Values estimated by a neural network for known or invented materials (not first-principles results):

crystal	method	remark	work of separation [J m⁻²]
Co(0001) coating on TaSi₂(0001) (C40 structure)	ML-r²SCAN+rVV10	this method failed a lab check	4.69
Pt₃Sn(111) coating on TiO₂(001) (brookite structure)	ML-r²SCAN+rVV10	this method failed a lab check	0.95
Sr(111) coating on PbF₂(111) (fluorite structure)	ML-r²SCAN+rVV10	this method failed a lab check	1.57
Cu(111) on SiO2(101) (α-cristobalite structure)	ML-r²SCAN+rVV10	this method failed a lab check	0.31
Pd(111) on Al-ended Nb2AlC(0001) (211 MAX structure)	ML-r²SCAN+rVV10	this method failed a lab check	4.76
Pd(001) coating on TaB(111) (CrB structure)	ML-r²SCAN+rVV10	this method failed a lab check	4.75
Ag(001) coating on Ta₂Si(101) (CuAl2 structure)	ML-r²SCAN+rVV10	this method failed a lab check	2.68
Y(0001) on AlPO4(10−12) (berlinite structure)	ML-r²SCAN+rVV10	this method failed a lab check	1.79
Pt(111) on LiAlO2(100) (γ-LiAlO2 structure)	ML-r²SCAN+rVV10	this method failed a lab check	0.68
RuAl(110) coating on MoN(0001) (δ-MoN structure)	ML-r²SCAN+rVV10	this method failed a lab check	3.67
Ir(111) coating on N-ended MoN(112̄0) (δ-MoN structure)	ML-r²SCAN+rVV10	this method failed a lab check	2.40
Cd(0001) coating on N-ended Ti₃AlN(111) (antiperovskite structure)	ML-r²SCAN+rVV10	this method failed a lab check	1.44
Cd(0001) on VC(110) (rock salt structure)	ML-r²SCAN+rVV10	this method failed a lab check	2.09
Nb(110) coating on LiNbO₃(112̄0) (lithium niobate structure)	ML-r²SCAN+rVV10	this method failed a lab check	2.51
Cu(111) on AlF3(10−10) (rhombohedral trifluoride structure)	ML-r²SCAN+rVV10	this method failed a lab check	0.23
CuAu(101) coating on Si₃N₄(0001) (α-silicon nitride structure)	ML-r²SCAN+rVV10	this method failed a lab check	1.46